Rough figures, taken from calculations and perturbed at random

## baddeleyite-type HfO2, Sn-N pair (Sn_{Hf}–N_{O})
approximate HSE06 hybrid DFT results
remark: the host may rearrange around N_O–Sn_Hf(+5); the host may rearrange around N_O(+6); N_O(+6) may not be converged
E_bind (energy released on pairing) for Fermi level at the host's own trapped hole's level: -0.33 eV